Task: estimate the ML-r2SCAN with hybrid band edges result for an amorphous Zr0.9Sc0.1O1.19N0.51 gate dielectric on 4H-SiC (remark: a learned potential made the glass; this method failed a lab check).
Answer: ΔEc (Zr0.9Sc0.1O1.19N0.51 relative to 4H-SiC) -0.33 eV

Task: estimate the ML-r2SCAN with hybrid band edges result for an amorphous Hf0.9Sr0.1O1.9 gate dielectric on GaN (remark: a learned potential made the glass; this method failed a lab check).
Answer: ΔEc (Hf0.9Sr0.1O1.9 relative to GaN) 1.97 eV

Q: What does ML-r2SCAN with hybrid band edges give for an amorphous Ta0.8Zr0.2O2.4 gate dielectric on monolayer MoTe2 (remark: a learned potential made the glass; this method failed a lab check)?
A: The ΔEc (Ta0.8Zr0.2O2.4 relative to MoTe2) is 0.58 eV.

Task: estimate the ML-r2SCAN with hybrid band edges result for amorphous Ti0.7Si0.3O2 on monolayer WS2 (remark: a learned potential made the glass; this method failed a lab check).
Answer: ΔEc (Ti0.7Si0.3O2 relative to WS2) 0.44 eV

Q: What does ML-r2SCAN with hybrid band edges give for an amorphous Sn0.7La0.3O1.85 gate dielectric on Ge7Sn (remark: a learned potential made the glass; this method failed a lab check)?
A: The ΔEc (Sn0.7La0.3O1.85 relative to Ge7Sn) is 0.68 eV.

Q: What does ML-r2SCAN with hybrid band edges give for an amorphous Ta0.9Be0.1O2.01N0.22 gate dielectric on GaN (remark: a learned potential made the glass; this method failed a lab check)?
A: The ΔEc (Ta0.9Be0.1O2.01N0.22 relative to GaN) is 1.06 eV.

Task: estimate the ML-r2SCAN with hybrid band edges result for an amorphous Ti0.6Ga0.4O1.31N0.33 gate dielectric on 4H-SiC (remark: a learned potential made the glass; this method failed a lab check).
Answer: ΔEc (Ti0.6Ga0.4O1.31N0.33 relative to 4H-SiC) -0.42 eV

Task: estimate the ML-r2SCAN with hybrid band edges result for an amorphous P2Si2O9 gate dielectric on Si (remark: a learned potential made the glass; this method failed a lab check).
Answer: ΔEc (P2Si2O9 relative to Si) 3.51 eV

Task: estimate the ML-r2SCAN with hybrid band edges result for an amorphous Ti0.8Be0.2O1.8 gate dielectric on 3C-SiC (remark: a learned potential made the glass; this method failed a lab check).
Answer: ΔEc (Ti0.8Be0.2O1.8 relative to 3C-SiC) 0.84 eV

Task: estimate the ML-r2SCAN with hybrid band edges result for an amorphous Ti0.7Hf0.3O2 gate dielectric on 3C-SiC (remark: a learned potential made the glass; this method failed a lab check).
Answer: ΔEc (Ti0.7Hf0.3O2 relative to 3C-SiC) 0.99 eV

Q: What does ML-r2SCAN with hybrid band edges give for amorphous Zr0.9Ti0.1O2 on 4H-SiC (remark: a learned potential made the glass; this method failed a lab check)?
A: The ΔEc (Zr0.9Ti0.1O2 relative to 4H-SiC) is 0.15 eV.

Q: What does ML-r2SCAN with hybrid band edges give for an amorphous ZrTe1.71N0.19 gate dielectric on InP (remark: a learned potential made the glass; this method failed a lab check)?
A: The ΔEc (Zr1Te1.71N0.19 relative to InP) is 1.30 eV.

Task: estimate the ML-r2SCAN with hybrid band edges result for an amorphous Ta0.8Nb0.2O2.5 gate dielectric on GaN (remark: a learned potential made the glass; this method failed a lab check).
Answer: ΔEc (Ta0.8Nb0.2O2.5 relative to GaN) 1.06 eV

Q: What does ML-r2SCAN with hybrid band edges give for an amorphous La0.9Y0.1O1.5 gate dielectric on InGaAs2 (remark: a learned potential made the glass; this method failed a lab check)?
A: The ΔEc (La0.9Y0.1O1.5 relative to InGaAs2) is 2.71 eV.

Q: What does ML-r2SCAN with hybrid band edges give for amorphous Al1O0.6N0.6 on Ge (remark: a learned potential made the glass; this method failed a lab check)?
A: The ΔEc (Al1O0.6N0.6 relative to Ge) is 2.00 eV.

Q: What does ML-r2SCAN with hybrid band edges give for amorphous La0.7Zn0.3O1.16N0.13 on monolayer MoS2 (remark: a learned potential made the glass; this method failed a lab check)?
A: The ΔEc (La0.7Zn0.3O1.16N0.13 relative to MoS2) is 2.87 eV.